Machine-learning estimates for known or invented materials (not simulated directly).

a film of Ru on amorphous HfSiO4, with 2 interfacial O atoms per nm² was studied in ML-r2SCAN meta-GGA (remark: a learned potential made the glass), where its unrelaxed W_sep equals 1.07 J m-2.
Within ML-r2SCAN meta-GGA, Pb3Y on amorphous Al2O3 (remark: a learned potential made the glass) is found to have an unrelaxed W_sep of 0.89 J m-2.
Within ML-r2SCAN meta-GGA, a film of crystalline Ti3Os on amorphous HfO2 (remark: a learned potential made the glass) is found to have an unrelaxed W_sep of 4.26 J m-2.
Within ML-r2SCAN meta-GGA, a film of crystalline Ir3WC4 on amorphous Al2O3, with 2 interfacial O atoms per nm² (remark: a learned potential made the glass) is found to have an unrelaxed W_sep of 2.06 J m-2.
a film of W3Pd on amorphous HfSiO4 was studied in ML-r2SCAN meta-GGA (remark: a learned potential made the glass), where its unrelaxed W_sep equals 1.25 J m-2.
a film of largely disordered PtTi on amorphous HfO2 was studied in ML-r2SCAN meta-GGA (remark: a learned potential made the glass), where its unrelaxed W_sep equals 3.97 J m-2.
a film of CoIn on amorphous SiO2 was studied in ML-r2SCAN meta-GGA (remark: a learned potential made the glass), where its unrelaxed W_sep equals 0.04 J m-2.
a film of BeW on amorphous Al2O3 was studied in ML-r2SCAN meta-GGA (remark: a learned potential made the glass), where its unrelaxed W_sep equals 2.52 J m-2.
a film of crystalline Y on amorphous ZrO2, with 7 interfacial O atoms per nm² was studied in ML-r2SCAN meta-GGA (remark: a learned potential made the glass), where its unrelaxed W_sep equals 4.49 J m-2.
a film of Ti3Rh on amorphous ZrO2 was studied in ML-r2SCAN meta-GGA (remark: a learned potential made the glass), where its unrelaxed W_sep equals 4.18 J m-2.
HfPb on amorphous HfSiO4 was studied in ML-r2SCAN meta-GGA (remark: a learned potential made the glass), where its unrelaxed W_sep equals 0.55 J m-2.
a film of largely disordered BaTa on amorphous ZrO2 was studied in ML-r2SCAN meta-GGA (remark: a learned potential made the glass), where its unrelaxed W_sep equals 3.31 J m-2.
Within ML-r2SCAN meta-GGA, a film of crystalline VIr on amorphous Al2O3, with 7 interfacial O atoms per nm² (remark: a learned potential made the glass) is found to have an unrelaxed W_sep of 2.26 J m-2.
crystalline CdW on amorphous ZrO2 was studied in ML-r2SCAN meta-GGA (remark: a learned potential made the glass), where its unrelaxed W_sep equals 1.95 J m-2.
crystalline Ti3PdN4 on amorphous HfO2 was studied in ML-r2SCAN meta-GGA (remark: a learned potential made the glass), where its unrelaxed W_sep equals 1.87 J m-2.
a film of AuBi on amorphous HfO2 was studied in ML-r2SCAN meta-GGA (remark: a learned potential made the glass), where its unrelaxed W_sep equals 0.28 J m-2.